BiBe2AgSe4 (No. 82) by ML-HSE06 => predicted band gap 1.6 eV
Sr3BrCl5 (No. 33) by ML-HSE06+D3 => predicted band gap 6.5 eV
Zn5Te4Se (R3m) by ML-G0W0 with spin-orbit coupling => predicted band gap 1.8 eV
YRb2Ge2TeI7 (No. 2) by ML-HSE06 => predicted band gap 2.4 eV
CaUSe2CN2 (No. 8) by ML-HSE06 => predicted band gap 2.2 eV
InF7Se20 (No. 8) by ML-G0W0 with spin-orbit coupling => predicted band gap 2.2 eV
FePbBr4 (No. 82) by ML-HSE06 => predicted band gap 3.4 eV
MnTl5Cl8 (No. 5) by ML-HSE06 => predicted band gap 0.9 eV
ThGd2Se5 (No. 62) by ML-HSE06 => predicted band gap 1.8 eV
Ca4GeTe2 (No. 9) by ML-HSE06 => predicted band gap 1.5 eV
AgBaTeF (No. 129) by ML-GW (G0W0 from r²SCAN) => predicted band gap 2.8 eV
MoGd2O6 (No. 64) by ML-G0W0 with spin-orbit coupling => predicted band gap 3.5 eV
Cu13TbLiGe3 (No. 6) by ML-HSE06 (remark: 4f levels left out) => predicted band gap 0.0 eV
Au2Zr2LaO8 (No. 15) by ML-HSE06 => predicted band gap 1.0 eV
TcS2O8 (No. 15) by ML-HSE06 => predicted band gap 3.6 eV
AgNiSe4 (No. 189) by ML-HSE06 => predicted band gap 0.0 eV
UV2O8 (No. 8) by ML-HSE06 => predicted band gap 3.5 eV
SrSbO2At (No. 63) by ML-HSE06 => predicted band gap 3.3 eV
Ba4Zn3F14 (P-62m) by ML-HSE06 => predicted band gap 7.4 eV
RaSb8O14 (Pbam) by ML-HSE06 => predicted band gap 3.4 eV
Pd2Cu2O3 (No. 15) by ML-HSE06 => predicted band gap 1.2 eV
Mg2Ge3TeS5 (No. 11) by an ML model of an optimally tuned hybrid with spin-orbit coupling => predicted band gap 1.4 eV
B11H16O6 (P21) by ML-HSE06 => predicted band gap 5.7 eV
Ba6Sr5AsIrPd3 (No. 1) by ML-HSE06 => predicted band gap 0.0 eV